Surrogate-model predictions

compound  symmetry  case  method  remark  result
bixbyite Y$_2$O$_3$  -  interstitial Sr (Sr$_\text{i}$) diffusion, q=+2  ML-DFT-r2SCAN  -  migration barrier 1.79 eV
4H-SiC  -  complex of Lu at the C position and Te at the C position (Lu$_\text{C}$–Te$_\text{C}$)  surrogate DFT-HSE06  shallow levels aren't counted  transition level above valence band (+1/-1) 2.71 eV
alpha-quartz SiO2  P3221  Sb on Si's site next to interstitial O  ML-predicted DFT-HSE06  shallow levels aren't counted  transition level above valence band (+1/0) 2.07 eV
zinc-blende Si$_{0.5}$Ge$_{0.5}$  -  complex of Au at the Si position and a H interstitial (Au$_\text{Si}$–H$_\text{i}$), ordered alloy  surrogate DFT-HSE06  -  binding energy (positive if they attract) (Fermi level at mid-gap) 0.82 eV
ZrO2  P42/nmc  Ru migration by the interstitial mechanism, tetragonal, charge 0  estimated DFT-HSE06  -  migration barrier 1.52 eV
α-Al2O3  R-3c  Ba on Al's site next to K on Al's site  estimated DFT-HSE06  shallow levels aren't counted  transition level above valence band (-2/-3) 2.8 eV
diamond-cubic Ge  Fd-3m  B on Ge's site next to Sr on Ge's site  ML-estimated DFT-HSE06  -  binding energy (positive if they attract) (B_Ge(-1) + Sr_Ge(0) → B_Ge–Sr_Ge(-1)) 0.66 eV
monoclinic Ga$_2$O$_3$  -  complex of Ag at the Ga position and Zn at the Ga position (Ag$_\text{Ga}$–Zn$_\text{Ga}$)  estimated DFT-HSE06  -  binding energy (positive if they attract) (Ag_Ga(-2) + Zn_Ga(-1) → Ag_Ga–Zn_Ga(-3)) -0.7 eV